{"formula": "AgPtSe2", "sg": "R3m", "xc": "ML-r2SCAN+rVV10", "predicted energy gap [eV]": 0.00}
{"formula": "hexagonal cesium tin sulfide (CsSnS2)", "sg": "P-62m", "xc": "ML-r2SCAN+rVV10", "effective mass of a hole (m*_h) [m0]": 1.82}